formula & space group & system & functional & remark & transition level above valence band (0/-1) [eV] \\
\hline
Sr2MgMoO6 & P21/c & O on Sr's site & ML-r2SCAN with HSE06 band edges & further charges may be stable & 2.17 \\
hexagonal WS2 (tungsten disulfide) & P63/mmc, hexagonal & vanadium incorporated on the W sublattice & ML-r2SCAN+rVV10 with HSE06 band edges & further charges may be stable & 0.13 \\